Crystal & Symmetry & Functional & Hole mass [m_e] \\
\hline
AsSe & C2/m & ML-r2SCAN+rVV10 & 0.47 \\